# Predictions of a model fitted to DFT for known or invented materials (not simulated directly)

With an ML model of a learned potential, we obtain for glassy Ge5Sb10S85 (at.%) a volumetric mass density of 2.55 g/cm^3.
Calculations on glassy Ge65As35 (at.%) with an ML model of a learned potential yield a volumetric mass density of 4.88 g/cm^3.
With an ML model of a learned potential, we obtain for glassy Si0.5Sc0.44Ta0.06O1.061N0.499 a volumetric mass density of 3.59 g/cm^3.
Calculations on glassy Si0.98Al0.02O1.652N0.225 with an ML model of a learned potential yield a volumetric mass density of 2.33 g/cm^3.
Calculations on glassy Si0.67Al0.33O1.312N0.349 with an ML model of a learned potential yield a volumetric mass density of 2.59 g/cm^3.
With an ML model of a learned potential, we obtain for amorphous Sr48Sb40Al12 oxide a volumetric mass density of 4.34 g/cm^3.
With an ML model of a learned potential, we obtain for amorphous Si76Al16Ta8 oxide a volumetric mass density of 2.63 g/cm^3.
With an ML model of a learned potential, we obtain for glassy (SrO)0.638(SiO2)0.298(La2O3)0.064 a volumetric mass density of 4.26 g/cm^3.
With an ML model of a learned potential, we obtain for amorphous Sc41Si41Mg12Ti6 oxynitride with 12% N a volumetric mass density of 3.13 g/cm^3.
Calculations on amorphous Sb58La31Sc11 oxynitride with 17% N with an ML model of a learned potential yield a volumetric mass density of 5.31 g/cm^3.
Calculations on glassy (SiO2)0.802(Sc2O3)0.198 with an ML model of a learned potential yield a volumetric mass density of 2.61 g/cm^3.
With an ML model of a learned potential, we obtain for glassy (Al2O3)0.439(SiO2)0.432(TiO2)0.129 a volumetric mass density of 2.71 g/cm^3.
Calculations on amorphous Al42Y31As27 oxide with an ML model of a learned potential yield a volumetric mass density of 3.99 g/cm^3.
Calculations on glassy Si0.77Mg0.23O0.885N0.59 with an ML model of a learned potential yield a volumetric mass density of 2.71 g/cm^3.
With an ML model of a learned potential, we obtain for glassy As41Te45Se14 (at.%) a volumetric mass density of 5.14 g/cm^3.
Calculations on glassy Ga10Ge65Si5Se20 (at.%) with an ML model of a learned potential yield a volumetric mass density of 4.74 g/cm^3.
With an ML model of a learned potential, we obtain for glassy Ge20Te56S24 (at.%) a volumetric mass density of 4.63 g/cm^3.
With an ML model of a learned potential, we obtain for glassy La0.48Si0.4Y0.12O0.868N0.555 a volumetric mass density of 5.07 g/cm^3.
With an ML model of a learned potential, we obtain for glassy Sb22Te20S58 (at.%) a volumetric mass density of 4.15 g/cm^3.
Calculations on glassy As27Te35Se38 (at.%) with an ML model of a learned potential yield a volumetric mass density of 4.87 g/cm^3.
Calculations on glassy Ge21Sb16Te63 (at.%) with an ML model of a learned potential yield a volumetric mass density of 5.68 g/cm^3.
Calculations on glassy Ge18As9Sb19Se54 (at.%) with an ML model of a learned potential yield a volumetric mass density of 4.72 g/cm^3.
Calculations on amorphous As70Ta30 oxynitride with 14% N with an ML model of a learned potential yield a volumetric mass density of 4.98 g/cm^3.
Calculations on glassy Sb42Te58 (at.%) with an ML model of a learned potential yield a volumetric mass density of 6.03 g/cm^3.
With an ML model of a learned potential, we obtain for glassy Ga3Ge14Si5Se78 (at.%) a volumetric mass density of 3.89 g/cm^3.
With an ML model of a learned potential, we obtain for glassy Si7Sb7Te58Se28 (at.%) a volumetric mass density of 5.13 g/cm^3.
With an ML model of a learned potential, we obtain for glassy (Al2O3)0.389(SiO2)0.569(SrO)0.042 a volumetric mass density of 2.62 g/cm^3.
With an ML model of a learned potential, we obtain for glassy Si0.67Al0.33O0.976N0.573 a volumetric mass density of 2.73 g/cm^3.
With an ML model of a learned potential, we obtain for glassy Si18Se72S10 (at.%) a volumetric mass density of 3.32 g/cm^3.
With an ML model of a learned potential, we obtain for amorphous S73Y27 oxide a volumetric mass density of 3.34 g/cm^3.
Calculations on glassy Ge19Si18Se58S5 (at.%) with an ML model of a learned potential yield a volumetric mass density of 3.53 g/cm^3.
With an ML model of a learned potential, we obtain for glassy Se84S16 (at.%) a volumetric mass density of 3.75 g/cm^3.